Formula, Symmetry, Case, Method, Remark, Result
glassy Te0.31Ga0.22S0.2Ge0.16Si0.11, -, -, ML-r²SCAN+D3, a learned potential made the glass, form. energy -0.25 eV atom⁻¹
Cd0.6875Mg0.3125S/In0.4375Ga0.5625As0.5Sb0.5 on GaSb(001), -, -, ML-HSE06 + spin-orbit coupling, this method failed a lab check, valence band discontinuity ΔE_v (positive if higher in the first layer) -1.76 eV
Ba2Rh2Si, C2/c, -, ML-r²SCAN, -, predicted energy band gap 0.00 eV
Cs2MgTe2, Ibam, -, ML-r²SCAN+rVV10, -, predicted energy band gap 2.85 eV
AlTaWO6, Cmmm, -, ML-HSE, -, predicted energy band gap 1.28 eV
ScRh3 (110)/cobalt distannide (101) interface, -, -, ML-r²SCAN+rVV10, this method failed a lab check, work per unit area to separate the interface into two free surfaces 3.40 J/m²
UMn3Ge2As3O3, P4/mmm, -, ML-r²SCAN+rVV10, -, formation energy from the elements -1.24 eV atom⁻¹
copper (111)/ML α-In2Se3 (octahedral indium down) junction, -, -, ML-r²SCAN+rVV10, -, work of separation without relaxation 1.25 J/m²
TaVSn2, R3, -, ML-r²SCAN, -, predicted energy band gap 0.00 eV
TiCr2 on β-Ga2O3(100), -, -, ML-r²SCAN with HSE06 band edges, this method failed a lab check, n-type SBH 0.21 eV
Zr0.9Si0.1O2 deposited on germanium, -, -, ML-r²SCAN with hybrid band edges, a learned potential made the glass; this method failed a lab check, electron tunneling barrier 2.26 eV
SrCdSb(001) surface, P4/nmm, -, ML-r²SCAN, -, E_vac − E_F 2.36 eV
KTiF5, C2/c, -, ML-r²SCAN, -, m_h* 13.7 mₑ
Sr2SiSe4, P2_1/m, -, ML-DD-r²SCANH with spin-orbit coupling, -, predicted energy band gap 3.70 eV
glassy silicon scandium oxynitride (Si0.71Sc0.29O1.193N0.441), -, -, ML-HSE, a learned potential made the glass, predicted bandgap with tail states 4.36 eV
glassy As0.42Se0.41Ag0.17, -, -, ML-r²SCAN with HSE06's shift, a learned potential made the glass; this method failed a lab check, predicted optical gap E_opt from Tauc extrapolation 0.82 eV
Cr3Ta/alumina, -, -, ML-r²SCAN, a learned potential made the glass, ideal work of separation with unrelaxed surfaces 2.71 J/m²
HfTh3ZnNi3O12(321) surface, P1, from the bulk band edges, ML-r²SCAN, -, E_vac − E_VBM 5.56 eV
YZr24Sc3Mn24, R-3m, -, ML-r²SCAN, -, K_0 76 GPa
NbNiB, Cmcm, "boron hopping between interstitial positions, path: the easiest", ML-r²SCAN on a learned potential's paths, -, migration barrier E_m 1.87 eV
HfZr2O6, C2/c, "O vacancy, in the growth that favours it most", ML-r²SCAN with HSE06 band edges, further charges may be stable, defect formation enthalpy with the Fermi energy at midgap -1.14 eV
Zr9Ge3C4, I-4, -, ML-r²SCAN, -, Drude plasma energy ħΩ_p 2.14 eV
MoTeSe, Pm, -, ML-HSEsol, -, static k value 14.2
ErHg3, P6_3/mmc, -, ML-r²SCAN, -, intrinsic resistivity at 300 K 24.9 uOhm cm
Y2S, P-3m1, -, ML-r²SCAN, -, intrinsic resistivity at 300 K 64 uOhm cm
Ni3B on ZnS(110), -, -, ML-r²SCAN with HSE06 band edges, this method failed a lab check, n-type SBH 1.38 eV
glassy B0.88Ti0.09Y0.03Ox, -, -, ML-r²SCAN+rVV10, a learned potential made the glass, energy of formation from the elements -2.67 eV atom⁻¹
Zr2Ir3Mn, P63/mmc, -, ML-r²SCAN, -, K_0 217 GPa
glassy Ca0.4Hf0.24Si0.18Al0.18O1.51, -, -, ML-r²SCAN with HSE06's shift, a learned potential made the glass; this method failed a lab check, predicted optical gap E_opt from Tauc extrapolation 5.86 eV
Zn0.9Si0.1O1.1 deposited on Ga2AsP, -, -, ML-r²SCAN with hybrid band edges, a learned potential made the glass; this method failed a lab check, electron tunneling barrier -0.53 eV
molybdenum disilicide/cadmium selenide (000-1), -, -, ML-r²SCAN, -, specific interfacial energy 1.83 J/m²
Sc5HfSn2, Pbam, -, ML-r²SCAN, -, Drude plasma energy ħΩ_p 2.14 eV